Predictions of a model fitted to DFT for known or invented materials:

## Zr<sub>3</sub>C<sub>2</sub>Br<sub>2</sub> (01-13) surface in P-3m1
ML-r2SCAN+D4 results
γ<sub>surf</sub>: 0.6 J m⁻²

## Au<sub>6</sub>CaSi<sub>2</sub> in Imma
ML-r²SCAN results
elastic shear modulus: 23 GPa

## Pt<sub>4</sub>Fe<sub>5</sub> (1 1 0) surface in I4/mmm
an ML model of the study of adsorption in HSE06 (starting from r2SCAN's structures) results
HCOO adsorption energy (HSE06): -1.7 eV

## NiCoLa<sub>2</sub>Ge<sub>2</sub> in P-4m2
ML-r²SCAN results
formation energy per atom: -0.6 eV atom⁻¹

## Ti<sub>2</sub>NaGdO<sub>6</sub> in Pmn2<sub>1</sub>
ML-HSE06, on the structure from r2SCAN results
ε<sub>∞</sub> (HSE06): 5.1

## Pnma NaMgF3(010) on Fm-3m HfO2(110)
ML-r2SCAN+rVV10 results
remark: this method failed a lab check
work of separation (WoS): 1.4 J m⁻²

## silicon lanthanum aluminum oxide glass (La/(Si+La+Al) = 0.19, Al/(Si+La+Al) = 0.18)
an ML model of a learned potential results
mass per unit volume: 3.1 g cm⁻³

## a-SiO<sub>2</sub>/a-HfO<sub>2</sub> interface with Pa–V oxide interlayer (cation ratio 75:25)
ML-r²SCAN results
remark: a learned potential made the glass; this method failed a lab check; the HfO2 is largely crystalline
ΔV<sub>T</sub>: -0.26 V

## BiNi<sub>2</sub>Ho<sub>2</sub> in Cmmm
ML-r²SCAN results
formation energy per atom: -0.6 eV atom⁻¹

## Ga(010)/TaN-terminated ε-Fe2N-structured Ta<sub>2</sub>N(11−21) interface
ML-r2SCAN+rVV10 results
remark: this method failed a lab check
interfacial cleavage energy: 2.8 J m⁻²

## Rb4MgZnIn2As8 in C2, temperature: 300
ML-r²SCAN results
Tr(κ<sub>L</sub>)/3 of the isotopically pure material at 300 K (BTE, r2SCAN functional): 0.8 W/mK

## Zn<sub>4</sub>La<sub>6</sub>O<sub>13</sub> in Ima2, vacancy on the O sublattice (V<sub>O</sub>)
ML-r2SCAN with HSE06 band edges results
remark: further charges may be stable
donor level (+/0) above E<sub>v</sub>: 2.5 eV